Output of a DFT surrogate for known or invented materials (not first-principles results).

triclinic SnZn₄N₄ (P-1, No. 2) / ML-r2SCAN shifted to the HSE06 gap / onset of direct absorption at 10 per μm: 2.10 eV
CaAl2AsI9 (C2/m) / ML-r2SCAN+rVV10 shifted to the HSE06 gap / onset of direct absorption at 10 per μm: 3.31 eV
trigonal Cu₂Mg₂Ca₃P₄ (P-3m1, No. 164) / ML-r2SCAN shifted to the HSE06 gap / onset of direct absorption at 10 per μm: 2.68 eV
triclinic HfCaF₆ (P-1, No. 2) / ML-r2SCAN shifted to the HSE06 gap / onset of direct absorption at 10 per μm: 9.97 eV
Rb2TiSi6O15 (Cc) / ML-r2SCAN shifted to the HSE06 gap / onset of direct absorption at 10 per μm: 5.94 eV
orthorhombic Bi₃YLa₄O₁₂ (Pnma, No. 62) / ML-r2SCAN shifted to the HSE06 gap / onset of direct absorption at 10 per μm: 4.29 eV
monoclinic Hg₂CdSeS₄O₂ (P2₁/m, No. 11) / ML-r2SCAN shifted to the HSE06 gap / onset of direct absorption at 10 per μm: 3.00 eV
orthorhombic Cs₂RhSeMn₅ (Cmcm, No. 63) / ML-r2SCAN+rVV10 shifted to the HSE06 gap / onset of direct absorption at 10 per μm: 1.74 eV
monoclinic Sc₃AsO₃ (C2/m, No. 12) / ML-r2SCAN shifted to the HSE06 gap / onset of direct absorption at 10 per μm: 2.16 eV
monoclinic HfS₂O₆ (P2₁/c, No. 14) / ML-r2SCAN+U shifted to the HSE06 gap / onset of direct absorption at 10 per μm: 5.90 eV
C6H9BrN4O5 (P-1) / ML-r2SCAN+rVV10 shifted to the HSE06 gap / onset of direct absorption at 10 per μm: 4.42 eV
La6ZnGe2S14 (P3) / ML-r2SCAN shifted to the HSE06 gap / onset of direct absorption at 10 per μm: 3.71 eV
orthorhombic Sr₂PN₃ (Fddd, No. 70) / ML-r2SCAN shifted to the HSE06 gap / onset of direct absorption at 10 per μm: 4.39 eV
tetragonal In₂TlTeIBr₄ (P4/mbm, No. 127) / ML-r2SCAN shifted to the HSE06 gap + spin-orbit coupling / onset of direct absorption at 10 per μm: 2.96 eV
monoclinic Na₃Cs₂I₅ (C2/m, No. 12) / ML-r2SCAN+rVV10 shifted to the HSE06 gap / onset of direct absorption at 10 per μm: 5.52 eV
orthorhombic Mg₂SSe (Cmmm, No. 65) / ML-r2SCAN shifted to the HSE06 gap / onset of direct absorption at 10 per μm: 4.70 eV
orthorhombic tungsten(VI) dioxydiiodide (Pmc2₁, No. 26) / ML-r2SCAN+rVV10 shifted to the HSE06 gap / onset of direct absorption at 10 per μm: 1.97 eV
monoclinic KCeO₅As (C2/c, No. 15) / ML-r2SCAN shifted to the HSE06 gap / onset of direct absorption at 10 per μm: 4.72 eV
monoclinic Mo₃GdBaKO₁₂ (C2, No. 5) / ML-r2SCAN+U shifted to the HSE06 gap / onset of direct absorption at 10 per μm: 5.45 eV
cubic Mn₇As₂₂O₄₈ (Pn-3, No. 201) / ML-r2SCAN+U shifted to the HSE06 gap / onset of direct absorption at 10 per μm: 4.87 eV
Ba4MgCdCl12 (Cm) / ML-r2SCAN+rVV10 shifted to the HSE06 gap / onset of direct absorption at 10 per μm: 6.35 eV
trigonal PaRbKCl₆ (P-31c, No. 163) / ML-r2SCAN+rVV10 shifted to the HSE06 gap / onset of direct absorption at 10 per μm: 6.46 eV
triclinic CrAuF₆ (P-1, No. 2) / ML-r2SCAN+U shifted to the HSE06 gap / onset of direct absorption at 10 per μm: 2.82 eV
monoclinic Bi₂LaNa₃S₆ (Pm, No. 6) / ML-r2SCAN shifted to the HSE06 gap + spin-orbit coupling / onset of direct absorption at 10 per μm: 2.48 eV
orthorhombic Nb₂Fe₂SrO₉ (Fmm2, No. 42) / ML-r2SCAN+U shifted to the HSE06 gap / onset of direct absorption at 10 per μm: 3.91 eV
Fe2GeTe4 (I-4) / ML-r2SCAN+rVV10 shifted to the HSE06 gap / onset of direct absorption at 10 per μm: 1.40 eV
Cs4Cd3Cl10 (I4/mmm) / ML-r2SCAN+rVV10 shifted to the HSE06 gap / onset of direct absorption at 10 per μm: 5.32 eV
tetragonal Li₄RbCsB₂Se₆ (P-4, No. 81) / ML-r2SCAN+rVV10 shifted to the HSE06 gap / onset of direct absorption at 10 per μm: 4.21 eV
rhombohedral Zr₆K₇F₃₁ (R-3, No. 148) / ML-r2SCAN shifted to the HSE06 gap / onset of direct absorption at 10 per μm: 8.77 eV
tetragonal SAs₂ (P4₁2₁2, No. 92) / ML-r2SCAN+rVV10 shifted to the HSE06 gap / onset of direct absorption at 10 per μm: 2.46 eV
tetragonal Li₂Na₃Rb₃K₂Se₅ (P4/nmm, No. 129) / ML-r2SCAN shifted to the HSE06 gap + spin-orbit coupling / onset of direct absorption at 10 per μm: 3.99 eV
rhombohedral MnPbLi₂F₆ (R3, No. 146) / ML-r2SCAN+U shifted to the HSE06 gap / onset of direct absorption at 10 per μm: 6.46 eV